Machine-learning estimates for materials that may not exist (not first-principles results).

formula	functional	remark	static dielectric constant
amorphous Zr67Pb27B6 oxynitride with 44% N	ML-r²SCAN	a learned potential made the glass	27
amorphous In61Zn30Ga9 oxide	ML-r²SCAN	a learned potential made the glass	15
amorphous Ge38As15In2S45	ML-r²SCAN	a learned potential made the glass	15
amorphous ZnO-WO3-SiO2-GeO2 (molar ratio 47:26:19:8)	ML-r²SCAN	a learned potential made the glass	9
amorphous SnO2-Ta2O5-WO3 (molar ratio 59.6:24.2:16.1)	ML-r²SCAN	a learned potential made the glass	15
amorphous Ge20Cu16Te31Se33	ML-r²SCAN	a learned potential made the glass	18
amorphous Au39Ta33In28 oxide	ML-r²SCAN	a learned potential made the glass	18
amorphous La2O3-ZrO2-Nb2O5 (molar ratio 29.2:54:16.8)	ML-r²SCAN	a learned potential made the glass	24
amorphous Hf0.68Mg0.28Al0.04O1.34N0.24	ML-r²SCAN	a learned potential made the glass	18
amorphous Al2O3-SnO2-Ga2O3 (molar ratio 68.7:26.1:5.2)	ML-r²SCAN	a learned potential made the glass	10
amorphous Se56As29S9W6	ML-r²SCAN	a learned potential made the glass	11
amorphous Si0.73Al0.17Ca0.1O0.87N0.63	ML-r²SCAN	a learned potential made the glass	8
amorphous In58Te28Al14 oxide	ML-r²SCAN	a learned potential made the glass	16
amorphous Zr60N40 oxide	ML-r²SCAN	a learned potential made the glass	18
amorphous Ta2O5-La2O3-MgO-HfO2 (molar ratio 45.2:28.7:19.1:7)	ML-r²SCAN	a learned potential made the glass	20
amorphous B2O3-Al2O3-Y2O3 (molar ratio 49:28:23)	ML-r²SCAN	a learned potential made the glass	8
amorphous B2O3-Y2O3-ZrO2 (molar ratio 52.1:18.8:29.1)	ML-r²SCAN	a learned potential made the glass	10
amorphous TiO2-GeO2-La2O3 (molar ratio 83.2:11.6:5.3)	ML-r²SCAN	a learned potential made the glass	26
amorphous Sc36La24Ta22Ti18 oxide	ML-r²SCAN	a learned potential made the glass	23
amorphous ZrO2-Ga2O3 (molar ratio 68.4:31.6)	ML-r²SCAN	a learned potential made the glass	18
amorphous ZrO2-TiO2-Ta2O5 (molar ratio 68.7:28.7:2.6)	ML-r²SCAN	a learned potential made the glass	25
amorphous TiO2-ZnO-Ta2O5 (molar ratio 73:21.2:5.8)	ML-r²SCAN	a learned potential made the glass	27
amorphous WO3-Nb2O5 (molar ratio 73.4:26.6)	ML-r²SCAN	a learned potential made the glass	14
amorphous Zn67Hf17Mg16 oxide	ML-r²SCAN	a learned potential made the glass	14
amorphous ZnO-GeO2-SiO2 (molar ratio 58:26:16)	ML-r²SCAN	a learned potential made the glass	10
amorphous Ni55Mg45 oxide	ML-r²SCAN	a learned potential made the glass	11
amorphous Sb42Se31As27	ML-r²SCAN	a learned potential made the glass	30
amorphous Si0.28B0.52H0.2 (mass density 2.270 g cm⁻³)	ML-r²SCAN	a learned potential made the glass	17
amorphous Si0.13C0.71N0.03H0.13 (mass density 2.309 g cm⁻³)	ML-r²SCAN	a learned potential made the glass	12
amorphous La2O3-Ta2O5-WO3 (molar ratio 42.1:23.1:34.7)	ML-r²SCAN	a learned potential made the glass	19
amorphous Si0.83Zn0.17O1.09N0.49	ML-r²SCAN	a learned potential made the glass	6.3
amorphous Si0.76B0.24O1.37N0.34	ML-r²SCAN	a learned potential made the glass	4.3